Estimated by a model fitted to DFT

When TiIr3(100) [Pm-3m] on NiSb(10-11) [P6_3/mmc] is calculated with ML-predicted r2SCAN+rVV10, the interfacial work of separation is 3.78 J/m2. We ran ML-predicted r2SCAN+rVV10 on Bi2Se3(0001) [R-3m] on SrZn2P2(0001) [P-3m1] and found that its interfacial work of separation is 0.52 J/m2. We ran ML-predicted r2SCAN+rVV10 on Bi2Te3(0001) [R-3m] on BaAgP(0001) [P6_3/mmc] and found that its interfacial work of separation is 0.7 J/m2. We ran ML-predicted r2SCAN+rVV10 on P-3m1 Ge2As2Te5(0001) on R-3m NiCl2(0001) and found that its interfacial work of separation is 0.25 J/m2. When CoAl(110) on a ZrO2(001) (tetragonal zirconia type) substrate is calculated with ML-predicted r2SCAN+rVV10 (remark: this method failed a lab check: a work of adhesion's change between two substrates), the interfacial work of separation is 1.35 J/m2. When Ce(001) on a rock salt-type ZrN(001) substrate is calculated with ML-predicted r2SCAN+rVV10 (remark: this method has passed no lab check, and failed one on pairs that react), the interfacial work of separation is 2.47 J/m2. When LiTl(110) [Pm-3m] on AcH2(111) [Fm-3m] is calculated with ML-predicted r2SCAN+rVV10, the interfacial work of separation is 0.96 J/m2. We ran ML-predicted r2SCAN+rVV10 on Rb2O(111) [Fm-3m] on As2O5(101) [P2_12_12_1] and found that its interfacial work of separation is 2.06 J/m2.